Estimates for ideal, clean interfaces

estimated r2SCAN+rVV10 run on cubic Na (110)/hexagonal MnBi (10-10) interface finished: interface separation energy = 1.1 J m-2
estimated r2SCAN+rVV10 run on TiAl(101) on LiAlO2(100) (γ-LiAlO2 structure) (remark: this method failed a lab check: a work of adhesion's change between two substrates) finished: work of interfacial separation per unit area = 0.8 J m-2
estimated r2SCAN+rVV10 run on cubic RhSi (100)/cubic K2PtCl6 (100) interface (remark: this method failed a lab check: work of separation) finished: interface separation energy = 0.4 J m-2
estimated r2SCAN+rVV10 run on hexagonal YSi2 (11-20)/tetragonal Ba2PbO4 (112) interface (remark: this method failed a lab check: work of separation) finished: interface separation energy = 2.4 J m-2
estimated r2SCAN+rVV10 run on tetragonal CoSn2 (101)/cubic Ir3Ge7 (110) interface finished: interface separation energy = 1.9 J m-2
estimated r2SCAN+rVV10 run on cubic Ta3Al2C (110)/cubic SrCl2 (110) interface (remark: this method failed a lab check: work of separation) finished: interface separation energy = 0.9 J m-2
estimated r2SCAN+rVV10 run on monoclinic Pt3Si (110)/orthorhombic KO (111) interface (remark: this method failed a lab check: work of separation) finished: interface separation energy = 0.7 J m-2
estimated r2SCAN+rVV10 run on hexagonal Mg (0001)/rhombohedral La4Ti3O12 (01-12) interface (remark: this method failed a lab check: work of separation) finished: interface separation energy = 1.1 J m-2
estimated r2SCAN+rVV10 run on Im-3m Li(100) on Fm-3m LiBr(100) (remark: this method failed a lab check: work of separation) finished: interface separation energy = 0.3 J m-2
estimated r2SCAN+rVV10 run on cubic CoSi2 (110)/orthorhombic BaCO3 (001) interface (remark: this method failed a lab check: work of separation) finished: interface separation energy = 0.4 J m-2
estimated r2SCAN+rVV10 run on hexagonal CuI (11-20)/tetragonal ZnP2 (001) interface finished: interface separation energy = 0.8 J m-2
estimated r2SCAN+rVV10 run on monoclinic InTaO4 (11-1)/orthorhombic CdP2 (100) interface finished: interface separation energy = 0.5 J m-2
estimated r2SCAN+rVV10 run on Fm-3m NbC(100) on P-3m1 SrMg2Bi2(0001) (remark: this method failed a lab check: work of separation) finished: interface separation energy = 0.9 J m-2
estimated r2SCAN+rVV10 run on Pt (111)/rock salt-structured TaC (001) interface (remark: this method has passed no lab check, and failed one on pairs that react) finished: work of interfacial separation per unit area = 3.4 J m-2
estimated r2SCAN+rVV10 run on Zr (0001)/zircon-structured HfSiO4 (101) interface (remark: this method failed a lab check: a work of adhesion's change between two substrates) finished: work of interfacial separation per unit area = 2.2 J m-2
estimated r2SCAN+rVV10 run on cubic Cu (100)/cubic Ca3SnO (110) interface (remark: this method failed a lab check: work of separation) finished: interface separation energy = 1.4 J m-2
estimated r2SCAN+rVV10 run on tetragonal TiH2 (101)/cubic PaIr3 (100) interface finished: interface separation energy = 3.5 J m-2
estimated r2SCAN+rVV10 run on cubic CuAu3 (110)/tetragonal In (101) interface finished: interface separation energy = 2.2 J m-2
estimated r2SCAN+rVV10 run on tetragonal CuAlTe2 (001)/tetragonal PrOI (001) interface finished: interface separation energy = 0.2 J m-2
estimated r2SCAN+rVV10 run on I4/mcm Zr2Si(001) on C2/c BiO2(11-1) (remark: this method failed a lab check: work of separation) finished: interface separation energy = 6.3 J m-2
estimated r2SCAN+rVV10 run on Au (001)/anti-CdI2-structured Ta2C (01−12) interface (remark: this method has passed no lab check, and failed one on pairs that react) finished: work of interfacial separation per unit area = 3.5 J m-2
estimated r2SCAN+rVV10 run on Fd-3m PrPt2(111) on P-3m1 CaMg2As2(0001) (remark: this method failed a lab check: work of separation) finished: interface separation energy = 1.8 J m-2
estimated r2SCAN+rVV10 run on cubic Ir (100)/monoclinic Ta2O5 (110) interface (remark: this method failed a lab check: work of separation) finished: interface separation energy = 1.4 J m-2
estimated r2SCAN+rVV10 run on R-3c Ni3C(01-12) on Fm-3m NiSi2(111) finished: interface separation energy = 4.2 J m-2
estimated r2SCAN+rVV10 run on monoclinic Cu2SiS3 (010)/cubic Rb2PbCl6 (110) interface finished: interface separation energy = 0.5 J m-2
estimated r2SCAN+rVV10 run on rhombohedral NiS (11-20)/W (100) (Im-3m) interface finished: interface separation energy = 3.9 J m-2
estimated r2SCAN+rVV10 run on hexagonal Ru (10-10)/rhombohedral Bi2Te2Se (0001) interface (remark: this method failed a lab check: work of separation) finished: interface separation energy = 2 J m-2
estimated r2SCAN+rVV10 run on Pm-3m CoAl(111) on C2/m MnPS3(001) (remark: this method failed a lab check: work of separation) finished: interface separation energy = 1.9 J m-2
estimated r2SCAN+rVV10 run on Ni (001)/SnO2-terminated cubic perovskite-structured BaSnO3 (001) interface (remark: this method failed a lab check: a work of adhesion's change between two substrates) finished: work of interfacial separation per unit area = 2.3 J m-2
estimated r2SCAN+rVV10 run on hexagonal Ru (10-10)/tetragonal TlInSe2 (100) interface (remark: this method failed a lab check: work of separation) finished: interface separation energy = 1.9 J m-2
estimated r2SCAN+rVV10 run on rhombohedral TlBiTe2 (10-14)/cubic Si (110) interface finished: interface separation energy = 1.2 J m-2
estimated r2SCAN+rVV10 run on cubic NbIr3 (110)/monoclinic Nb2Se (100) interface finished: interface separation energy = 3.6 J m-2